1. HfSc<sub>3</sub>Ga<sub>12</sub>Mo<sub>4</sub>Ru<sub>12</sub> in R3, no. 146: ML-r2SCAN volume-specific absorption cross-section σ<sub>abs</sub>/V of a small sphere in H₂O (700–1350 nm) 2.99 μm²/μm³
2. ScAg<sub>4</sub>Te<sub>6</sub>Pt<sub>2</sub> in Amm2, no. 38: ML-r2SCAN+rVV10 volume-specific absorption cross-section σ<sub>abs</sub>/V of a small sphere in H₂O (700–1350 nm) 7.52 μm²/μm³
3. PdAl<sub>6</sub>Ba<sub>5</sub> in C2/m, no. 12: ML-r2SCAN volume-specific absorption cross-section σ<sub>abs</sub>/V of a small sphere in H₂O (700–1350 nm) 6.72 μm²/μm³
4. CuP in Pmma: ML-r2SCAN+rVV10 volume-specific absorption cross-section σ<sub>abs</sub>/V of a small sphere in H₂O (700–1350 nm) 8.9 μm²/μm³
5. Si<sub>2</sub>Pt<sub>2</sub>Ca<sub>3</sub>Ga in Cm, no. 8: ML-r2SCAN volume-specific absorption cross-section σ<sub>abs</sub>/V of a small sphere in H₂O (700–1350 nm) 6.89 μm²/μm³
6. Mn<sub>2</sub>Zn<sub>2</sub>CdAs<sub>4</sub> in Pm-3m, no. 221: ML-r2SCAN volume-specific absorption cross-section σ<sub>abs</sub>/V of a small sphere in H₂O (700–1350 nm) 7.84 μm²/μm³
7. MnNi<sub>28</sub>P<sub>8</sub>Rh<sub>3</sub> in P-3m1, no. 164: ML-r2SCAN volume-specific absorption cross-section σ<sub>abs</sub>/V of a small sphere in H₂O (700–1350 nm) 4.46 μm²/μm³
8. FeB-type YbAg: ML-r2SCAN volume-specific absorption cross-section σ<sub>abs</sub>/V of a small sphere in H₂O (700–1350 nm) 4.52 μm²/μm³